Values estimated by a neural network for known or invented materials (not calculations)

ML-DFT (r2SCAN) gives copper zinc aluminum sulfide (CuZn2AlS4) in I-42m, #121 (at 300 kelvin) a lattice thermal conductivity κ_pure of isotopically pure material of 12.1 W/m·K. ML-r2SCAN+rVV10 predicts that GeSbAu3Se3S2 in P2, #3 (at 300 kelvin) has a lattice thermal conductivity κ_pure of isotopically pure material of 0.94 W/m·K. ML-r2SCAN+rVV10 gives Al2Cd12Cu2Hg3Te19 in I-4m2, #119 (at 300 kelvin) a lattice thermal conductivity κ_pure of isotopically pure material of 1.00 W/m·K. ML-r2SCAN+rVV10 gives SbBiS3 in Fdd2 (at 300 K) a lattice thermal conductivity κ_pure of isotopically pure material of 1.03 W/m·K. ML-DFT (r2SCAN) gives Zn3TeS6 in R3m a directionally averaged lattice thermal conductivity κl at room temperature for a monoisotopic composition (Peierls–Boltzmann equation, r2SCAN) of 1.61 W/m·K. ML-r2SCAN+rVV10 gives zinc manganese sulfide (Zn3MnS4) in Pmn2_1, #31 (at 300 kelvin) a lattice thermal conductivity κ_pure of isotopically pure material of 21.3 W/m·K. ML-DFT (r2SCAN) predicts that BeZnPtCO6 in P21/c has a directionally averaged lattice thermal conductivity κl at room temperature for a monoisotopic composition (Peierls–Boltzmann equation, r2SCAN) of 9.1 W/m·K. ML-DFT (r2SCAN) gives Y5SbW2O16 in P2/c, #13 (temperature: 300) a directionally averaged lattice thermal conductivity κl at room temperature for a monoisotopic composition (Peierls–Boltzmann equation, r2SCAN) of 2.70 W/m·K. ML-DFT (r2SCAN) predicts that InRhO4 in P2/c (at 300 K) has a lattice thermal conductivity κ_pure of isotopically pure material of 12.9 W/m·K. ML-DFT (r2SCAN) gives FeAsTe in Pbca a directionally averaged lattice thermal conductivity κl at room temperature for a monoisotopic composition (Peierls–Boltzmann equation, r2SCAN) of 16.5 W/m·K. ML-r2SCAN+rVV10 gives Li3NbSe2S2 in Cmm2, #35 (at 300 kelvin) a lattice thermal conductivity κ_pure of isotopically pure material of 2.70 W/m·K. ML-DFT (r2SCAN) predicts that NaH3As2O7 in C2/m, #12 (at 300 kelvin) has a lattice thermal conductivity κ_pure of isotopically pure material of 2.49 W/m·K.